Surrogate-model predictions

Compound  Method  Remark  W_sep [J/m^2]
KBrO3 (11-20) [R3m]/BiOF (001) [P4/nmm] stack  ML-r2SCAN+rVV10  -  0.4
C2/m SrBi2O4(100) on I-42m Cu2CdSiTe4(110)  ML-r2SCAN+rVV10  -  0.4
YPt2 (111) [Fd-3m]/MoS2 (0001) [P63/mmc] stack  ML-r2SCAN+rVV10  this method failed a lab check: work of separation  1.5
SrAg5 (10-10) [P6/mmm]/BeO2H2 (001) [P212121] stack  ML-r2SCAN+rVV10  this method failed a lab check: work of separation  0.8
WB (001) [I41/amd]/Th (111) [Fm-3m] stack  ML-r2SCAN+rVV10  -  3.7
K (110) on top of fluorite-type BaF2 (110)  ML-r2SCAN+rVV10  this method failed a lab check: a work of adhesion's change between two substrates  0.4
Fm-3m ScS(100) on I4/m Ti5Te4(110)  ML-r2SCAN+rVV10  -  0.8
PtP2 (110) [Pa-3]/SrNb2O6 (010) [P21/c] stack  ML-r2SCAN+rVV10  -  0.9